Machine-learning estimates, not calculations

rhombohedral indium monoselenide (0001) deposited on cubic calcium sulfide (100) / estimated r²SCAN+rVV10 / work of separation (WoS) 0.27 J/m2
cubic silicon(110) deposited on trigonal praseodymium oxyselenide (011̄1) / estimated r²SCAN+rVV10 / work of separation (WoS) 1.42 J/m2
cubic V₃Ge(110) deposited on cubic LaZn(100) / estimated r²SCAN+rVV10 / work of separation (WoS) 3.52 J/m2
Pm-3m LaCd(110) on P-62m TaN(10-11) / estimated r²SCAN+rVV10 / work of separation (WoS) 2.79 J/m2
α-Pt₂Si(100) deposited on orthorhombic ruthenium diphosphide (101) / estimated r²SCAN+rVV10 (remark: this method failed a lab check: work of separation) / work of separation (WoS) 2.58 J/m2
cubic YPt₃(111) deposited on tetragonal Hf₃Ge₂(110) / estimated r²SCAN+rVV10 / work of separation (WoS) 4.22 J/m2
cubic iridium(100) deposited on orthorhombic iridium monosilicide (011) / estimated r²SCAN+rVV10 / work of separation (WoS) 4.54 J/m2
hexagonal Ti₂AlC(0001) deposited on cubic cesium hexafluorogermanate (111) / estimated r²SCAN+rVV10 (remark: this method failed a lab check: work of separation) / work of separation (WoS) 2.75 J/m2
P63/mmc Er(10-11) on P2/c MgWO4(010) / estimated r²SCAN+rVV10 (remark: this method failed a lab check: work of separation) / work of separation (WoS) 2.22 J/m2
I41/amd Mg2NF(001) on Pm-3m CsPbCl3(100) / estimated r²SCAN+rVV10 / work of separation (WoS) 0.7 J/m2
orthorhombic Ru₂Si(100) deposited on cubic magnesium selenide (100) / estimated r²SCAN+rVV10 (remark: this method failed a lab check: work of separation) / work of separation (WoS) 1.98 J/m2
monoclinic tantalum diarsenide (201̄) deposited on hexagonal SrPd₅(101̄0) / estimated r²SCAN+rVV10 / work of separation (WoS) 2.83 J/m2
Imm2 Cu2SnTe3(101) on Cmc21 K2Se3(110) / estimated r²SCAN+rVV10 (remark: this method failed a lab check: work of separation) / work of separation (WoS) 0.45 J/m2
trigonal MgBe₂N₂(0001) deposited on grossite calcium dialuminate (111̄) / estimated r²SCAN+rVV10 / work of separation (WoS) 1.24 J/m2
I4/mmm WSi2(001) on Cmcm InBr(010) / estimated r²SCAN+rVV10 (remark: this method failed a lab check: work of separation) / work of separation (WoS) 0.62 J/m2
silver(111)/BaO-terminated barium titanate (001) / estimated r²SCAN+rVV10 (remark: this method failed a lab check: a work of adhesion's change between two substrates) / interfacial cleavage energy 0.61 J/m2
fcc rhodium(110) deposited on hexagonal YCu₅(112̄1) / estimated r²SCAN+rVV10 / work of separation (WoS) 3.98 J/m2
bcc potassium(100) deposited on cubic beryllium sulfide (100) / estimated r²SCAN+rVV10 (remark: this method failed a lab check: work of separation) / work of separation (WoS) 0.94 J/m2
hexagonal niobium gallium carbide (0001) deposited on hexagonal lithium phosphide (0001) / estimated r²SCAN+rVV10 (remark: this method failed a lab check: work of separation) / work of separation (WoS) 1.64 J/m2
tetragonal yttrium disilicide (001) deposited on orthorhombic cobalt monoboride (110) / estimated r²SCAN+rVV10 / work of separation (WoS) 3.64 J/m2
orthorhombic ditungsten carbide (010) deposited on orthorhombic diniobium carbide (100) / estimated r²SCAN+rVV10 / work of separation (WoS) 5.13 J/m2
rhombohedral RbDyO₂(101̄4) deposited on titanium dioxide (101) [I4₁/amd] / estimated r²SCAN+rVV10 / work of separation (WoS) 1.09 J/m2
C2/m Pt3Si(110) on P63/mmc Mg(0001) / estimated r²SCAN+rVV10 / work of separation (WoS) 3.27 J/m2
C15 NdMg₂(110) deposited on tetragonal Ba₂HfS₄(110) / estimated r²SCAN+rVV10 (remark: this method failed a lab check: work of separation) / work of separation (WoS) 1.25 J/m2
tetragonal molybdenum dioxide (101) deposited on orthorhombic IrGe(011) / estimated r²SCAN+rVV10 / work of separation (WoS) 1.6 J/m2
monoclinic Ni₃Sn₄(100) deposited on cubic cesium fluoride (100) / estimated r²SCAN+rVV10 (remark: this method failed a lab check: work of separation) / work of separation (WoS) 0.7 J/m2
F-43m CdTe(110) on F-43m ZnSe(110) / estimated r²SCAN+rVV10 / work of separation (WoS) 0.19 J/m2
cubic trivanadium silicide (111) deposited on hexagonal zinc oxide (0001)B / estimated r²SCAN+rVV10 (remark: this method failed a lab check: work of separation) / work of separation (WoS) 4.09 J/m2
trigonal IrGe₄(0001) deposited on cubic TaIr₃(111) / estimated r²SCAN+rVV10 / work of separation (WoS) 3.55 J/m2
cubic holmium monotelluride (100) deposited on cubic LuPd(100) / estimated r²SCAN+rVV10 / work of separation (WoS) 1.76 J/m2
MAX-phase Zr₂InN(101̄0) deposited on cubic cobalt disilicide (111) / estimated r²SCAN+rVV10 / work of separation (WoS) 2.18 J/m2
I4/mmm WSi2(001) on Fd-3m ScNi2(100) / estimated r²SCAN+rVV10 / work of separation (WoS) 4.05 J/m2